Learned estimates of DFT results for real and hypothetical materials (not first-principles results):

compound & functional & remark & n-type Schottky barrier [eV] \\
\hline
zirconium monoarsenide on aluminum antimonide (110) & ML-r2SCAN with HSE06 band edges & this method failed a lab check & 0.9 \\
vanadium digermanide on germanium(100) & ML-r2SCAN with HSE06 band edges & this method failed a lab check & 0.6 \\
IrGa on InAlAs2(001) & ML-r2SCAN with HSE06 band edges & this method failed a lab check & 0.6 \\
ScGa on GaP(001) & ML-r2SCAN with HSE06 band edges & this method failed a lab check & 0.9 \\